Throughout this document, values are a machine-learned model's estimates of what the named functional would produce, not calculations or measurements. Some random noise has been added.

Density functional theory with ML-HSE06 puts the complex binding energy for neutral defects (positive if bound) for the Pd interstitial complexed with Be at a substitutional site in silicon-I at 1.9 eV.
Within the ML-r2SCAN+rVV10 approximation, the interfacial work of separation for Pt (111) on fluorite-structured CeO2 (111) with sulfur at a dose of 7.9e14 cm^-2 trapped beneath the film (remark: this method failed a lab check: a work of adhesion's change between two substrates) takes the value about 0.5 J/m2.
For a substitutional Ru impurity at the Ge site next to the vanadium interstitial in zincblende Si₀.₅Ge₀.₅ (chemically ordered alloy), we find the ML-HSE06 E_bind (neutral pair from neutral constituents, positive if bound) to be about 1.8 eV.
According to ML-HSE06, the pair binding energy (neutral pair from neutral constituents, positive if bound) for aluminum at the hafnium position next to carbon at the oxygen position (AlHf–CO) in zircon-type HfSiO4 equals 2.3 eV.
For the interstitial detachment energy (cost of moving the added interstitial far from the cluster, all species neutral) for interstitial tungsten attached to a complex of one vacancy and one N on adjoining lattice sites in diamond cubic Si (Fd-3m), the ML-HSE06 value is 3.4 eV.
For tin on the Si sublattice at the junction of Ti (hcp) and Si (100) (remark: an idealized interface), we find the ML-r²SCAN interface segregation energy (lowest-energy interface site minus semiconductor bulk site) to be -0.51 eV.
Next is the Ca-O pair (Ca_In–O_i) in CuAu-type In0.5Ga0.5As (an ordered alloy), where ML-HSE06 puts the binding energy (positive if they attract) (between neutral defects) at about 1.1 eV.
Using ML-HSE06, we find that the binding energy Eb (energy released on pairing) for neutral pair from neutral constituents for the (Ti_i–W_Zn) defect complex in zinc-blende ZnS is 2.1 eV.
For a cluster of three Zn and one N substituted next to a vacancy in diamond cubic Si (Fd-3m), ML-HSE06 gives the overall cluster binding energy (all species neutral, positive when more stable than the fully separated parts) as 7.16 eV.
Entry for the TiPt3 (relaxed from COD 1539263)/Si (100) heterointerface hosting magnesium on a host lattice site (remark: an idealized interface): ML-r²SCAN bulk-to-interface transfer energy (dopant energy at the best interface site minus that in the semiconductor) = about -2.0 eV.
The predicted binding energy of the complex (energy cost of separating the pair) for neutral pair from neutral constituents for the nitrogen–niobium complex (N_i–Nb_i) in zircon-type hafnium orthosilicate, using ML-HSE06, is about 5.9 eV.
ML-HSE06 predicts the capture energy (drop in energy on adding one neutral interstitial to the neutral cluster) for a single P3V defect in diamond-cubic Ge (Fd-3m) with the oxygen interstitial attached to be about 1.4 eV.
Property: relaxed separation work (lower of the values for leaving the impurity on the film or on the substrate); system: the Mo (110)-on-ZrO2 (101) (tetragonal zirconia type) interface carrying sulfur at 0.40 monolayer coverage (remark: this method failed a lab check: a work of adhesion's change between two substrates); ML-r2SCAN+rVV10 value: 0.59 J/m2.
For a system consisting of an interstitial O atom complexed with an In dopant on a Si site (O_{i}–In_{Si}) in zinc-blende Si0.5Ge0.5 (ordered alloy), the ML-HSE06 binding energy of the complex for neutral pair from neutral constituents (> 0 is attractive) is 0.29 eV.
